Formula	Symmetry	Method	Remark	Result
Pd2AsAu	P4/mmm	ML-r2SCAN meta-GGA	-	estimated band gap 0.00 eV
N-terminated ε-Fe2N-type ditantalum nitride (0001)/CuZn(110) interface	-	ML-r2SCAN+rVV10	this method failed a lab check	work of separation 1.69 J/m²